Surrogate-model predictions

ML-predicted HSE06 gives I on O's site next to N on O's site in θ-Al2O3 (C2/m) an Eb (I_O⁺¹ + N_O⁻¹ → (I_O–N_O)⁰, positive means attraction) of 0.82 eV.

ML-estimated HSE06 gives F on C's site next to S on Si's site in 4H-SiC (P63mc) (remark: shallow levels aren't counted) a (+1/0) donor level above the valence band of 2.44 eV.

estimated HSE06 gives a complex of Si incorporated on the Hf sublattice and a C interstitial in monoclinic HfO2 an Eb (Si_Hf⁻² + C_i⁻² → (Si_Hf–C_i)⁻⁴, positive means attraction) of 0.85 eV.

ML-HSE06 gives a complex of Mo incorporated on the Ga sublattice and a C interstitial in beta-Ga2O3 (C2/m, no. 12) (remark: shallow levels aren't counted) a (+2/+1) double donor level above the valence band of 2.33 eV.

estimated HSE06 predicts that a complex of Re incorporated on the Ga sublattice and Zn incorporated on the Ga sublattice in wurtzite GaN (P63mc, no. 186) (remark: shallow levels aren't counted) has a (+1/0) donor level below the conduction band of 1.16 eV.

estimated r²SCAN gives migration of the Fe interstitial in wurtzite ZnO (q = +2) a migration barrier of 0.74 eV.

estimated HSE06 predicts that a complex of an Ag substitutional and a Ge substitutional in c-Si has an Eb (neutral defects, positive means attraction) of 0.11 eV.

ML-HSE06 predicts that a complex of C incorporated on the Si sublattice and Co incorporated on the Ge sublattice in zinc-blende Si0.5Ge0.5 (chemically ordered alloy) has an Eb (neutral defects, positive means attraction) of 0.41 eV.

ML-predicted HSE06 gives a complex of Ti incorporated on the Hf sublattice and a Cr interstitial in ordered Hf0.5Zr0.5O2 (Pc, no. 7) (chemically ordered alloy) (remark: shallow levels aren't counted) a (−3/−4) transition level above the valence band of 5.56 eV.

estimated HSE06 predicts that a complex of Ge incorporated on the Zr sublattice and I incorporated on the O sublattice in m-ZrO2 has an Eb (Ge_Zr⁰ + I_O⁺¹ → (Ge_Zr–I_O)⁺¹, positive means attraction) of 1.33 eV.

estimated HSE06 predicts that a complex of a N interstitial and a Ni interstitial in diamond (C) (remark: shallow levels aren't counted) has a (0/−1) acceptor level above the valence band of 3.62 eV.

ML-estimated HSE06 gives a complex of La incorporated on the B sublattice and Mg incorporated on the B sublattice in hexagonal BN an Eb (La_B⁺¹ + Mg_B⁰ → (La_B–Mg_B)⁺¹, positive means attraction) of 1.92 eV.

ML-HSE06 predicts that a complex of Mo incorporated on the Sc sublattice and N incorporated on the O sublattice in cubic Sc2O3 (remark: shallow levels aren't counted) has a (+4/+2) transition level above the valence band of 0.93 eV.

ML-estimated HSE06 gives N on O's site next to interstitial Li in cubic Y2O3 (Ia-3) (remark: shallow levels aren't counted) a (+3/+1) transition level above the valence band of 1.47 eV.

ML-predicted HSE06 gives a complex of P incorporated on the Se sublattice and Ti incorporated on the W sublattice in 2H-WSe2 an Eb (P_Se⁻¹ + Ti_W⁰ → (P_Se–Ti_W)⁻¹, positive means attraction) of 0.06 eV.

estimated HSE06 predicts that a complex of Fe incorporated on the In sublattice and Zn incorporated on the In sublattice in c-In2O3 (remark: shallow levels aren't counted) has a (0/−1) acceptor level above the valence band of 1.21 eV.

ML-estimated HSE06 predicts that a complex of Be incorporated on the B sublattice and Zr incorporated on the B sublattice in cubic BAs has an Eb (Be_B⁻¹ + Zr_B⁺¹ → (Be_B–Zr_B)⁰, positive means attraction) of 0.5 eV.

estimated HSE06 gives a complex of P incorporated on the As sublattice and Si incorporated on the In sublattice in CuAu-I ordered In0.5Ga0.5As (P-4m2, no. 115) (chemically ordered alloy) an Eb (n-type limit, EF = Ec, positive means attraction) of -0.07 eV.

estimated HSE06 predicts that a complex of Ga incorporated on the N sublattice and an Al vacancy in wurtzite AlN (P63mc, no. 186) has an Eb (n-type limit, EF = Ec, positive means attraction) of -0.89 eV.

ML-estimated HSE06 gives W on Ca's site next to W on Ca's site in CaF2 (Fm-3m) (remark: shallow levels aren't counted) a (+1/0) donor level above the valence band of 6.4 eV.